Surrogate-model predictions

Crystal	Case	Method	Remark	Result
ZrO2	Ge atom at an interstitial site carrying total charge +2, tetragonal	ML-predicted r2SCAN	-	migration energy 1.75 eV
In0.5Ga0.5As, with In and Ga in alternate (001) planes (the real alloy is mostly random)	nearest-neighbor pair of a Mn interstitial and Mg substituting for In	ML-predicted HSE06	shallow levels aren't counted	transition level below conduction band (+1/0) 0.06 eV
alpha-GaN	Re-on-Ga substitution in the first coordination shell of the H_i defect	estimated HSE06	-	binding energy (positive if they attract) (Fermi level at the valence band's top) -1.44 eV
LaAlO3	+1 state of Br in interstitial configuration, rhombohedral	ML-estimated r2SCAN	-	migration enthalpy 1.5 eV